compound; space group; case; method; remark; result
ScNbFe3Al; R3m, No. 160; -; ML-DFT-r2SCAN; -; volume 14.6 Å³/atom
CaSc2Ge2O8; P-3, No. 147; -; ML-DFT-r2SCAN; -; mean phonon frequency 386 cm-1
H19C20IN6O6; P21; -; ML-r2SCAN+rVV10; -; density 1.86 g/cm³
LaYN2; Pnma, No. 62; -; ML-r2SCAN with spin–orbit coupling; -; valence spin splitting 0.00 meV
Tm9Mg10Al5Ir12; C2/m; -; ML-DFT-r2SCAN; -; reflectance (650 nm) 55.8 %
CuMg(SeO4)2; P2_1/c, No. 14; -; ML-r2SCAN and HSE06; -; reflectance below the gap 0.070
Si10H8F3KN4Se; P-1, No. 2; -; ML-r2SCAN with spin–orbit coupling; -; conduction spin splitting 0.0 meV
Hf9Zr2CrMo12; P6_3/mmc, No. 194; -; ML-DFT-r2SCAN; -; elastic constant (C12) 138 GPa
Y13Fe2Co6Ag; P-6m2, No. 187; -; ML-DFT-r2SCAN; -; elastic constant (C33) 84 GPa
Ra2Mo8Ru3O24; P-31m, No. 162; -; ML-r2SCAN+U; -; volume 13.2 Å³/atom
Sr2Pd4CuGa3; P-4m2; -; ML-DFT-r2SCAN; -; plasmonic quality −ε1/ε2 at 633 nm 0.84
CuZn2GaS4; I-42m; interstitial H, in the growth that favours it most; ML-r2SCAN+rVV10 with HSE06 band edges; further charges may be stable; formation energy with Fermi level at valence band top (charge +1) 0.65 eV
Co4Te3; Cmmm, No. 65; -; ML-DFT-r2SCAN; -; size of the spin polarisation at Fermi level 0.2 %
Mg4RhNiP2; P-6m2, No. 187; -; ML-DFT-r2SCAN; -; states at the Fermi level 0.252 per eV per atom
amorphous Ti93Al7 oxynitride with 22% N; -; -; ML-r2SCAN with HSE06's shift; "a learned potential made the glass; this method failed a lab check"; refractive index at 633 nm 2.595
Ta2CuSn; P4/mmm, No. 123; -; ML-DFT-r2SCAN; -; reflectance (450 nm) 46.2 %
Ca3Mn2PtO9; P63/mmc; -; ML-r2SCAN+U; -; hole density of states mass 4.3 m_e
Sr3MgAl3Sn3; Cmcm, No. 63; -; ML-DFT-r2SCAN; -; predicted band gap with spin-orbit coupling 0.00 eV
Pd2SF3; Pm, No. 6; -; ML-PBEsol+U; -; largest longitudinal g 87 mV m/N
Sr2AgGa4Ir3; P-4m2, No. 115; -; ML-DFT-r2SCAN; -; cohesive energy 4.43 eV/atom
SnYLiCl2S; P-1, No. 2; -; ML-r2SCAN shifted to the HSE06 gap; -; birefringence at long wavelengths 0.44
Sr2GeGa7; P-4m2, No. 115; -; ML-DFT-r2SCAN; -; interband ε2 (2 eV) 25.4
ZrFeAu2; I4/mmm, No. 139; -; ML-DFT-r2SCAN; -; highest plasma frequency 4.20 eV
TiSi2(021) [Cmcm] deposited on GeF2(101) [P2_12_12_1]; -; -; ML-r2SCAN+rVV10 with HSE06 band edges; this method failed a lab check; hole barrier 2.67 eV
Cr4N2PSe; P-6m2, No. 187; -; ML-DFT-r2SCAN; -; reflectance (450 nm) 41.8 %
CsTaBr3; I41/amd; -; ML-r2SCAN+U+rVV10; -; elastic constant (C12) 12 GPa
K3Na2InO4; P2_1/c, No. 14; -; ML-DFT-r2SCAN; -; vibrational free energy (100 K) 38.6 meV/atom
Cu4AgZn5; P4/mmm, No. 123; -; ML-DFT-r2SCAN; -; interband ε2 (3 eV) 9.8
copper aluminum diselenide (CuAlSe2); Pna2_1, No. 33; V(Al) defect, growth conditions giving the lowest defect formation energy; ML-r2SCAN with HSE06 band edges; further charges may be stable; formation energy with Fermi level at valence band top (charge -1) 2.54 eV
Sr4La2Cu2O9; P-4n2; -; ML-DFT-r2SCAN; -; magnon bandwidth 521 meV
Na3GeO4; Pmn21; -; ML-r2SCAN+U; -; Young's modulus 52 GPa
NaInRh4O8; F-43m, No. 216; -; ML-DFT-r2SCAN; -; vibrational free energy (100 K) 69.0 meV/atom